Properties of YbIr2Sb2 [I4/mmm]
ML-estimated formation energy: -0.77 eV per atom

Note that the room-temperature ML-estimated formation energy of CeTlF4 [P-6] is -3.49 eV per atom.

Typical ML-estimated formation enthalpy of NaErP2O7: -2.99 eV/atom

The ML-estimated formation enthalpy of CuPb is generally given as 0.04 eV/atom.